# Values estimated by a neural network for known or invented materials

* Sc$_{18}$Al$_{2}$CoCu$_{6}$ intermetallic in #129, (100)-oriented surface: ML-r²SCAN work function 3.30 eV